This document contains no calculations or measurements, only machine-learned estimates of what each named method would give. Some random noise has been added.

Here the interstitial detachment energy (cost of moving the added interstitial far from the cluster, all species neutral) for a vacancy whose nearest neighbours include four S in silicon after capturing a single B interstitial is given by ML-predicted HSE06 as 1.46 eV.
Modelling the complex formed when the Mn_i defect joins a complex of one vacancy and one Al on adjoining lattice sites in silicon with ML-predicted HSE06, one finds that the trapping energy (energy released when the neutral cluster binds one more neutral interstitial) is about 2.25 eV.
The ML-predicted HSE06 data give the overall cluster binding energy (all species neutral, positive when more stable than the fully separated parts) for a vacancy whose nearest neighbours include two P and one As in Ge (Fd-3m) as 4.4 eV.
The value we adopt for the ML-predicted HSE06 full dissociation energy (cost of separating the cluster into a vacancy and individual dopants, all neutral) of a vacancy decorated with one In and two S on adjacent substitutional sites in Ge (Fd-3m) is 5.6 eV.
The ML-predicted HSE06 result for the stepwise interstitial binding energy of the In3V complex in Si after capturing an interstitial O atom (remark: all defects neutral) is 1.9 eV.
Modelling a monovacancy with one Be and one Te substituted in its first shell in silicon with ML-predicted HSE06, one finds that the total complex binding energy (summed formation energies of the neutral constituents minus that of the neutral cluster) is about 4.5 eV.
Applied to a single vanadium interstitial paired with interstitial vanadium at nearest-neighbour distance in SiGe (F-43m) (remark: all defects neutral), ML-predicted HSE06 gives the pair binding energy as about 1.29 eV.
The ML-predicted HSE06 number for the neutral binding energy (referenced to the two isolated neutral defects, positive if pairing is favoured) of SiGe (F-43m) with Ba at a site normally held by Si sitting right next to the S-on-Si substitution is 1.7 eV.
According to ML-predicted HSE06, the defect-pair binding energy (all species neutral, positive for attraction) for substitutional Be on the Ge site and a vacancy on the Ge sublattice side by side in SiGe (F-43m) equals 0.19 eV.
Q: What is the ML-predicted HSE06 trap binding energy (last interstitial only, all species neutral, positive if trapped) for the Ni interstitial trapped by a vacancy decorated with two Sn on adjacent substitutional sites in germanium? A: 2.9 eV.
The ML-predicted HSE06 prediction for the defect-pair binding energy (all species neutral, positive for attraction) of interstitial Hf immediately neighbouring one La atom in place of a host Ge atom in germanium is about 2.2 eV.
The ML-predicted HSE06 defect-defect binding energy for an interstitial Pt atom adjacent to P at a site normally held by Ge in SiGe (remark: all defects neutral) is 0.9 eV.
The short answer is that the ML-predicted HSE06 pairwise binding energy for C occupying one Ge site as a nearest neighbour of Ru substituting for Si in SiGe (F-43m) (remark: all defects neutral) is about 0.65 eV.
Next is a single Ba atom replacing Ge in the first coordination shell of interstitial Au in Ge (Fd-3m), where ML-predicted HSE06 puts the pairing energy (isolated neutral defects minus neutral pair, positive if bound) at 1.8 eV.
For a complex of an extra Zr atom between lattice sites and one Re atom in place of a host Ge atom at nearest-neighbour separation in SiGe (F-43m), the ML-predicted HSE06 pair stabilization energy (energy saved by combining two neutral defects into a neutral complex) is about 2.05 eV.
In this work, the pair binding strength (energy by which the neutral pair lies below its separate neutral constituents) for an interstitial Ta atom immediately neighbouring the S_i defect in Si at the ML-predicted HSE06 level is about 0.8 eV.
For a dopant-vacancy complex of composition C3V in Ge (Fd-3m) after capturing an interstitial Nb atom, ML-predicted HSE06 gives the interstitial trapping energy (energy before capture minus energy after, neutral charge states throughout) as 5.3 eV.
Here the neutral-pair binding energy (positive when the pair is more stable than its separate neutral parts) for a substitutional Sn atom and the Na-on-Si substitution on neighbouring sites in Si is given by ML-predicted HSE06 as 1.0 eV.
